Compound  Theory  Remark  Conduction-band offset ΔE_c (insulator minus the semiconductor) [eV]
4H-SiC with an a-AlHoO3 overlayer  ML-r2SCAN with hybrid band edges  a learned potential made the glass; this method failed a lab check; 4f levels left out  0.66
InAlAs2 with an a-Ga2Hf2O7 overlayer  ML-r2SCAN with hybrid band edges  a learned potential made the glass; this method failed a lab check  0.98
4H-SiC with an a-LuGaO3 overlayer  ML-r2SCAN with hybrid band edges  a learned potential made the glass; this method failed a lab check  -0.33
SiGe3 with an a-Hf0.6Al0.4O1.1N0.47 overlayer  ML-r2SCAN with hybrid band edges  a learned potential made the glass; this method failed a lab check  1.82
3C-SiC with an a-Lu0.7Zr0.3O1.65 overlayer  ML-r2SCAN with hybrid band edges  a learned potential made the glass; this method failed a lab check  2.75
Si with an a-Tm0.6Tb0.4O1.5 overlayer  ML-r2SCAN with hybrid band edges  a learned potential made the glass; this method failed a lab check; 4f levels left out  1.60
GaN with an a-La0.8Hf0.2O1.6 overlayer  ML-r2SCAN with hybrid band edges  a learned potential made the glass; this method failed a lab check  1.79
amorphous AlYO3 on Si  ML-r2SCAN with hybrid band edges  a learned potential made the glass; this method failed a lab check  1.75
GaN with an a-Ti0.6In0.4O1.8 overlayer  ML-r2SCAN with hybrid band edges  a learned potential made the glass; this method failed a lab check  0.39
1L MoS2 with an a-P2O5 overlayer  ML-r2SCAN with hybrid band edges  a learned potential made the glass; this method failed a lab check  2.66
GaN with an a-Sn0.9Hf0.1O1.1 overlayer  ML-r2SCAN with hybrid band edges  a learned potential made the glass; this method failed a lab check  -0.22
4H-SiC with an a-Nb0.9Hf0.1O2.45 overlayer  ML-r2SCAN with hybrid band edges  a learned potential made the glass; this method failed a lab check  -0.17